Surrogate-model predictions

We ran ML-predicted HSE06 on B on C's site next to Zn on Si's site in 4H-SiC [P63mc] (remark: shallow levels aren't counted) and found that its E(2-/3-) - E<sub>VBM</sub> is 2.82 eV.